Learned estimates of DFT results.

When a (0001)-oriented Na$_{15}$CuS$_{8}$Se$_{32}$ surface (R$\bar{3}$m) is calculated with ML-r²SCAN, the surface formation energy is 0.1 J/m^2.